Values estimated by a neural network for real and hypothetical materials

| Crystal | Space group | System | Method | Remark | Result |
|---|---|---|---|---|---|
| hexagonal C(0001)/BiOBr(001) interface | - | - | ML-r²SCAN+rVV10 with HSE06 band edges | this method failed a lab check | electron barrier -0.26 eV |
| LiY₂AlB₈ | Amm2 | - | ML-r2SCAN meta-GGA | - | formation energy -0.53 eV per atom |
| TiAl(101)/CeO₂(111) stack | - | - | ML-r²SCAN+rVV10 with HSE06 band edges | - | electron barrier 0.63 eV |
| SrAgScSe3 | P21/m | - | ML-r2SCAN meta-GGA | - | electronic permittivity by r2SCAN 7.27 |
| a-Ga₃₂As₁₂Sb₈Se₃₉S₉ | - | - | an ML model of a learned potential | - | density 4.63 g/cm³ |
| FeBO₃(0001) on a SnO₂(101) substrate | - | - | ML-r²SCAN+rVV10 with HSE06 band edges | - | valence offset (film less substrate) -0.03 eV |
| La₂FeSiO₆ (112) surface | P2₁/c | - | ML-r2SCAN meta-GGA | - | ionization energy 3.77 eV |
| NaH(100) on a SrZnO₂(001) substrate | - | - | ML-r²SCAN+rVV10 with HSE06 band edges | - | valence offset (film less substrate) -0.03 eV |
| InSn2S4 | P2/m | (001) surface | an ML model of the study of adsorption in HSE06 (starting from r²SCAN's structures) | - | adsorption energy of OH by HSE06 0.81 eV |
| ScNb₃Si₄Se₄ | P4mm | - | ML-r²SCAN+rVV10 | - | plasma frequency 2.47 eV |
| Ba₂ZnN₂(101)/Si₃Ge(210) [diamond structure (310)] | - | - | ML-r²SCAN+rVV10 | this method failed a lab check | work of separation 1.44 J/m² |
| Sr₂Zn₅Sn₃ | Ibam | - | ML-r2SCAN meta-GGA | - | formation energy -0.39 eV per atom |
| K3CuAs3 | C2/m | - | ML-r2SCAN meta-GGA | - | estimated band gap 0.00 eV |
| Zr4NiRu3 | Pmmm | - | ML-r2SCAN meta-GGA | - | bulk modulus 178 GPa |
| β-(InₓGa₁₋ₓ)₂O₃ (x = 0.125)–β-(AlₓIn₁₋ₓ)₂O₃ (x = 0.75) heterointerface, coherently strained to (010)-oriented β-In₀.₂₅Ga₁.₇₅O₃ | - | - | an ML model of a dielectric-dependent hybrid + SOC | this method failed a lab check | electron barrier from the first layer into the second 1.04 eV |
| Mo₆Ti₂₁C₂₆ (100) surface | Fm-3m | - | ML-r2SCAN meta-GGA | - | surface energy 1.67 J/m² |
| amorphous Ga alloy (2.484 g/cm3) | - | - | ML-r²SCAN+rVV10 | a learned potential made the glass | Young's modulus 88 GPa |
| Rb3SrCd2Fe3F18 | P-3m1 | - | ML-r²SCAN+U | - | formation energy -2.93 eV per atom |
| F-43m ZnSe(110) on Pnma Ca3SiO(001) | - | - | ML-r²SCAN+rVV10 with HSE06 band edges | - | valence offset (film less substrate) -1.94 eV |
| K₃BiO₃ (01-12) surface | R3c | - | ML-r²SCAN+rVV10 | - | surface energy 0.41 J/m² |
| amorphous As44Ge13Te37Se6 | - | - | ML-r²SCAN+D3 | a learned potential made the glass | formation energy 0.09 eV/atom |
| I41md NbP(103) on I-42m Zr3GeO8(101) | - | - | ML-r²SCAN+rVV10 with HSE06 band edges | this method failed a lab check | electron barrier 2.11 eV |
| Hf₃AsP₂ | P6₃/mmc | - | ML-r2SCAN meta-GGA | - | estimated band gap 0.00 eV |
| Mo₅NiSi₂ (114) surface | P-4m2 | - | ML-r2SCAN meta-GGA | - | work function 4.39 eV |
| BaSr₂Al₂Ga₂ | Immm | - | ML-r2SCAN meta-GGA | - | phonon-limited resistivity at 300 K 89 μΩ cm |
| Ba3InSe4H | I4/mcm | H vacancy, in the growth that favours it most | ML-r²SCAN+rVV10 with HSE06 band edges | further charges may be stable | formation energy with Fermi level in mid gap 0.76 eV |
| Zr₈O₂S₃ (11-1) surface | C2/m | - | ML-r2SCAN meta-GGA | - | surface energy 1.43 J/m² |
| MoGaTe₃ (001) surface | C2/m | - | ML-r2SCAN meta-GGA | - | surface energy 0.04 J/m² |
| In₀.₄₃₇₅Ga₀.₅₆₂₅As₀.₅₆₂₅P₀.₄₃₇₅–HgₓZn₁₋ₓS (x = 0.5) heterointerface, coherently strained to (001)-oriented GaAs | - | - | ML-HSE06 + SOC | this method failed a lab check | hole barrier from the first layer into the second 0.87 eV |
| Y₃Ge₅(011)/Mo₂N(001) | - | - | ML-r²SCAN+rVV10 | this method failed a lab check | work of separation 2.44 J/m² |
| Al₀.₁₈₇₅Ga₀.₈₁₂₅As₀.₂₅Sb₀.₇₅–In₀.₆₈₇₅Al₀.₃₁₂₅As₀.₅P₀.₅ heterointerface, coherently strained to (110)-oriented In₀.₈₇₅Ga₀.₁₂₅As | - | - | ML-HSE06 + SOC | this method failed a lab check | hole barrier from the first layer into the second 0.70 eV |
| amorphous Si51B49 oxynitride with 33% N | - | - | ML-r²SCAN+rVV10 | a learned potential made the glass | density 2.21 g/cm³ |